Estimates, from a fitted model

# ML-estimated bulk modulus [gigapascals]
B₂Br₈Mg = 10.2
AsO₄RbSr = 54
rhenium tribromide = 11.4
AlBiOS = 82
Co₀.₄V₂.₆O₄ = 188
NiCo₀.₉₈Zr₀.₀₂P = 198
K₃Nd₃O₇Tl₂ = 63
LaMn₀.₁₃Ga₀.₈₇O₃ (Pnma, no. 62) = 169